ML estimates for known or invented materials:

Calculations on Cr3Ge on ZnSe(001) with ML-DFT-r2SCAN yield an interfacial energy of 1.71 J/m2.

With ML-r2SCAN+rVV10, we obtain for BaSe(100) on top of AlGaN₂(100) [wurtzite (11-20)] (remark: this method failed a lab check) an ideal work of separation (W_sep) of 0.74 J/m2.

Calculations on a (10-10)-oriented Fe₂Li₃Si surface (#194) with ML-DFT-r2SCAN yield a WF of 2.62 eV.

With ML-DFT-r2SCAN, we obtain for a (11-2)-oriented NdCuAg surface (#12) a WF of 3.30 eV.

With ML-r2SCAN+rVV10 with HSE06 band edges, we obtain for the monolayer Sb₂Te₃/Re(10-10) interface (remark: this method failed a lab check) a φ_Bn of -0.10 eV.

Calculations on Si(110) with a TiNi overlayer with ML-DFT-r2SCAN yield an interfacial energy of -0.19 J/m2.

With ML-DFT-r2SCAN, we obtain for Pr₄Re₅Ge₆ (#36) a Drude plasma frequency of 1.34 eV.

With ML-r2SCAN+rVV10, we obtain for TaIr₃(110) on top of ferroelectric orthorhombic ZrO₂(100) (remark: this method failed a lab check) an ideal work of separation (W_sep) of 2.50 J/m2.

Calculations on a (0001)-oriented Mg₂CoCr₃S₈ surface (#166) with ML-RPBE yield a DFT (RPBE) adsorption energy for N* of 1.33 eV.

With ML-r2SCAN with hybrid band edges, we obtain for an amorphous Al₀.₅Sm₀.₅O₁.₀₉N₀.₂₇ gate dielectric on monolayer MoS₂ (remark: a learned potential made the glass; this method failed a lab check; 4f levels left out) a conduction band offset (Al₀.₅Sm₀.₅O₁.₀₉N₀.₂₇ relative to MoS₂) of 2.78 eV.

With ML-r2SCAN+rVV10, we obtain for amorphous Al32Sb25Se43 (remark: a learned potential made the glass) an E of 38.6 GPa.

Calculations on largely disordered RhZr on an amorphous Al₂O₃ substrate, with 2 O/nm² at the interface with ML-DFT-r2SCAN (remark: a learned potential made the glass; this method failed a lab check) yield an effective gate work function φ_m,eff of 3.74 eV.

With ML-DFT-HSE06, we obtain for Zn₄O(O₂)₃ (#99) a formation enthalpy of -0.80 eV/atom.

Calculations on a dilute Ge dopant in Sb (#166) with ML-r2SCAN+rVV10 yield a dissolution energy from the elemental solute of 0.27 eV.

With an ML model of a dielectric-dependent hybrid + spin-orbit coupling, we obtain for the BaSnO₃–SrHf₀.₇₅Sn₀.₂₅O₃ heterointerface, (001) orientation, at the in-plane lattice constant of PbHfO₃ (remark: this method failed a lab check) a ΔE_c (SrHf₀.₇₅Sn₀.₂₅O₃ relative to BaSnO₃) of 3.46 eV.

With an ML model of a dielectric-dependent hybrid + spin-orbit coupling, we obtain for the β-Al₀.₅In₀.₂₅Ga₁.₂₅O₃–β-Al₀.₅In₀.₅GaO₃ heterointerface, (001) orientation, at the in-plane lattice constant of β-Al₀.₅Ga₁.₅O₃ (remark: this method failed a lab check) a ΔE_c (β-Al₀.₅In₀.₅GaO₃ relative to β-Al₀.₅In₀.₂₅Ga₁.₂₅O₃) of -0.25 eV.

Calculations on Th₂HfO₆ (#58) with ML-r2SCAN, quasi-harmonic to first order yield a r2SCAN-calculated average linear thermal expansivity at T = 300 K of 6.3 10⁻⁶/K.

Calculations on TiRh6Zn5 (Cmmm) with ML-DFT-r2SCAN yield a Drude plasma frequency of 4.81 eV.

Calculations on amorphous As93Al7 oxide with an ML model of a learned potential yield a volumetric mass density of 3.46 g/cm^3.

Calculations on VTi₂Pd₃ (#1) with ML-DFT-r2SCAN yield a B_0 of 159 GPa.

Calculations on amorphous Si63Mg32Ti5 oxide with an ML model of a learned potential yield a volumetric mass density of 2.46 g/cm^3.

With ML-r2SCAN+rVV10, we obtain for a (010)-oriented CsNaPdTe₂ surface (#36) an ionization potential of 2.51 eV.

Calculations on LiZrPtTl (#216) with ML-DFT-HSE06 yield a predicted VBM–CBM gap of 1.40 eV.

Calculations on the monolayer WSi₂N₄/Ni(100) interface with ML-r2SCAN+rVV10 with HSE06 band edges (remark: this method failed a lab check) yield a φ_Bn of 0.42 eV.